compound  symmetry  method  work function [eV]
Pd$_5$Al (100) surface  Pnma  ML-GGA-PBEsol  4.94